Predictions of a model fitted to DFT for materials that may not exist

With ML-r²SCAN+rVV10, we obtain for rhombohedral MoPbLi$_{2}$Cl$_{8}$ (space group R3, rhombohedral) a ΔH$_{f}$ of -1.5 eV/atom.

Calculations on a-Zn-Sn-In-Ga-O (cation ratio Zn:Sn:In:Ga = 62:19:11:8) with ML-r²SCAN+rVV10 (remark: a learned potential made the glass) yield a Young's modulus E of 106 GPa.

With ML-HSE06 with spin–orbit coupling, we obtain for the junction between Al$_{x}$Ga$_{1-x}$As (x = 0.1875) and Al$_{x}$Ga$_{1-x}$As (x = 0.4375), strained to GaAs (110) (remark: this method failed a lab check) a conduction-band edge of Al$_{0.4375}$Ga$_{0.5625}$As above that of Al$_{0.1875}$Ga$_{0.8125}$As of 0.2 eV.

Calculations on amorphous SiO2/HfO2 with an oxide layer of 75% Nb and 25% Ge with ML-r2SCAN meta-GGA (remark: a learned potential made the glass; this method failed a lab check; the HfO2 is largely crystalline) yield a threshold voltage shift of -0.19 V.

Calculations on the junction between PbTiO$_{3}$ and KTa$_{x}$Nb$_{1-x}$O$_{3}$ (x = 0.25), strained to SrTiO$_{3}$ (001) with an ML model of a dielectric-dependent hybrid with spin–orbit coupling (remark: this method failed a lab check) yield a valence-band edge of PbTiO$_{3}$ above that of KTa$_{0.25}$Nb$_{0.75}$O$_{3}$ of 1.2 eV.

Calculations on Zr3Al3ZnNi3Pd2 (space group P-6) with ML-r2SCAN meta-GGA yield a ΔH$_{f}$ of -0.7 eV/atom.

With ML-HSE06 hybrid DFT, we obtain for a (100)-oriented orthorhombic In$_{2}$SiO$_{4}$F$_{2}$ surface (space group Pnma, orthorhombic) (from the bulk band edges) an ionization energy of 9.4 eV.

Calculations on VH$_{2}$/Si(110), with interfacial Sb with ML-r²SCAN with HSE06 band edges (remark: this method failed a lab check) yield an n-type Schottky barrier height of 0.2 eV.